ML-r2SCAN+rVV10 gives Rb12Hg3GeS11 (Cc) a B_0 of 19.2 GPa.
ML-r²SCAN predicts that CoNb2N3 (R3) has a B_0 of 262 GPa.
ML-r2SCAN+rVV10 gives Sc5GeBi4 (No. 87) a B_0 of 67 GPa.
ML-r²SCAN predicts that Sc3Ag2In3 (P-62m) has a B_0 of 80 GPa.
ML-r2SCAN+U gives Co2Ir3O8 (R-3m) a B_0 of 144 GPa.
ML-r²SCAN gives Sr3AlGa4Ag (No. 150) a B_0 of 45.2 GPa.
ML-r²SCAN predicts that FeMg2Ge (No. 136) has a B_0 of 67 GPa.
ML-GGA-PBEsol gives Li3CaMn2C3Te3 (P-3m1) a B_0 of 54 GPa.